crystal & symmetry & method & remark & result \\
\hline
Li4Y6Zn3Se2O20 & Fd-3m & ML-r2SCAN+rVV10 & without LO-TO splitting & highest optical phonon frequency at Γ 733 cm-1 \\
Nb3Au2Mg4 & C2/m & ML-r²SCAN & - & formation energy -0.19 eV/atom \\